Pb7Ti2Nb4O21 in R-3m (at 300 K) was studied in ML-DFT (r2SCAN), where its isotopically pure lattice thermal conductivity equals 1.17 W/(m K).
Within ML-RPBE, the BaSi4NiIr2Au2 (010) surface in Fddd, no. 70 is found to have an adsorption energy of H by RPBE of -0.19 eV.
Within ML-r2SCAN, without spin-orbit coupling, averaged at 300 K, over all directions, ordered K0.5Rb0.5VCuAuS4 in P-1, no. 2 is found to have a mean hole mass of 2.22 mₑ.
Within ML-DFT (r2SCAN), TlLuBeSe3 in Cmcm, no. 63 is found to have a formation energy of -1.28 eV/atom.